Approximate values: calculated results with some random noise added.

With exchange and correlation described by approximate r2SCAN meta-GGA, the (0/2-) transition level above the valence band for a N atom occupying an O lattice site paired with an Al atom occupying a Zr lattice site (N_O–Al_Zr) in monoclinic ZrO2 (remark: the host may rearrange around Al_Zr–N_O(0)) is about 1.8 eV.
Entry for a F interstitial paired with a F interstitial (F_i–F_i) in InGaZnO4 (P2/m, ordered alloy): approximate HSE06 hybrid DFT (0/2-) transition level above the valence band = about 2.20 eV.
For the (2+/+) double donor level above the valence band of a Ti atom occupying a Hf lattice site paired with a N atom occupying an O lattice site (Ti_Hf–N_O) in HfSiO4 (I41/amd), approximate PBE0 yields 0.84 eV.
The approximate r2SCAN meta-GGA functional places the (+/-) transition level above the valence band for a Na interstitial paired with a Zr atom occupying a Si lattice site (Na_i–Zr_Si) in alpha-quartz SiO2 (remark: the host may rearrange around Zr_Si–Na_i(-1)) at about 5.72 eV.
This section concerns a Hf atom occupying a Zr lattice site paired with a C atom occupying an O lattice site (Hf_Zr–C_O) in baddeleyite (ZrO2), whose (4+/3+) transition level above the valence band in approximate r2SCAN meta-GGA is 1.8 eV.
For a system consisting of a Ca vacancy paired with a Na atom occupying a Ca lattice site (V_Ca–Na_Ca) in fluorite CaF2 (remark: the host may rearrange around Na_Ca–v_Ca(0); the host may rearrange around Na_Ca–v_Ca(-1)), the approximate HSE06 hybrid DFT (0/-) acceptor level above the valence band is about 1.5 eV.
System: P on Si's site next to Zr on Si's site in alpha-quartz SiO2 (P3221) (remark: the host may rearrange around P_Si–Zr_Si(-1)); functional: approximate r2SCAN meta-GGA; (+/-) transition level above the valence band: about 4.72 eV.
The table lists the approximate HSE06 hybrid DFT (5+/3+) transition level above the valence band for a N atom occupying an O lattice site paired with a Ca atom occupying an Y lattice site (N_O–Ca_Y) in cubic Y2O3 (remark: the host may rearrange around Ca_Y–N_O(+5); Ca_Y–N_O(+5) may not be converged) as 0.35 eV.
The entry for a Sr atom occupying a Hf lattice site paired with a C atom occupying an O lattice site (Sr_Hf–C_O) in HfO2 (Pca21) (remark: C_O–Sr_Hf(+4) has rearranged away from the named sites; C_O–Sr_Hf(+4) may not be converged) records the approximate HSE06 hybrid DFT (4+/+) transition level above the valence band as about 3.13 eV.
With the approximate PBE0 functional, the (2+/+) double donor level above the valence band for a Zn vacancy paired with a W atom occupying an In lattice site (V_Zn–W_In) in InGaZnO4 (P2/m, ordered alloy) works out to 0.4 eV.
The approximate r2SCAN meta-GGA number for the (-/3-) transition level above the valence band of an Y atom occupying a Hf lattice site paired with a Ca atom occupying a Hf lattice site (Y_Hf–Ca_Hf) in monoclinic HfO2 (P21/c) (remark: the host may rearrange around Ca_Hf–Y_Hf(-1)) is 1.18 eV.
The entry for Au on Si's site next to Te on Si's site in diamond cubic Si (Fd-3m) records the approximate r2SCAN meta-GGA (0/-) acceptor level above the valence band as about 0.89 eV.
Based on approximate HSE06 hybrid DFT, the (+/0) donor level above the valence band for a N atom occupying an O lattice site paired with a F atom occupying an O lattice site (N_O–F_O) in hexagonal La2O3 (P-3m1) (remark: F_O–N_O(+1) is lower with its parts further apart) is estimated at about 1.9 eV.
For the (0/2-) transition level above the valence band for a H interstitial paired with a H interstitial (H_i–H_i) in Cu2O (Pn-3m) (remark: the host may rearrange around H_i–H_i(-2)), the approximate r2SCAN meta-GGA value is 0.9 eV.
What does approximate r2SCAN meta-GGA give for the (+/0) donor level above the valence band of substitutional P paired with substitutional As (P_Ge–As_Ge) in Ge? -0.14 eV.
The (0/-) acceptor level above the valence band for a S atom occupying an O lattice site paired with a C atom occupying a Si lattice site (S_O–C_Si) in α-quartz SiO2 (remark: C_Si–S_O can rearrange into a lower defect), according to approximate PBE0, is about 7.70 eV.
Entry for an O interstitial paired with a Zr atom occupying a Hf lattice site (O_i–Zr_Hf) in baddeleyite-type HfO2: approximate PBE0 (0/2-) transition level above the valence band = 2.32 eV.
Method: approximate r2SCAN meta-GGA; property: (0/-) acceptor level above the valence band; structure: a Zn atom occupying an In lattice site paired with a Ga atom occupying an In lattice site (Zn_In–Ga_In) in bixbyite In2O3; value: about 0.92 eV.
